Rough figures, taken from calculations and perturbed at random

Q: What does approximate HSE06 give for V_N-Fe_Ga in alpha-GaN?
A: The acceptor level (0/-1) above Ev is 3.08 eV.

Q: What does approximate HSE06 give for C_O-C_O in alpha-Al2O3 (R-3c, No. 167) (remark: a level of C_O–C_O may be missing)?
A: The acceptor level (0/-1) above Ev is 5.07 eV.

Q: What does approximate HSE06 give for Sc_Hf-Lu_Hf in monoclinic HfO2 (P21/c, No. 14) (remark: the host may rearrange around Lu_Hf–Sc_Hf(+2); the host may rearrange around Lu_Hf–Sc_Hf(+1))?
A: The double donor level (+2/+1) above Ev is 0.13 eV.